Surrogate-model predictions

cubic LaPb3 (110)/tetragonal Ti3Ge (110) interface
functional: ML-predicted r2SCAN+rVV10
work of separation per unit area: 1.98 J/m^2

Ni (001) bonded to ScN (001) (rock salt type)
functional: ML-predicted r2SCAN+rVV10
remark: this method failed its lab check
interface separation energy: 2.25 J/m^2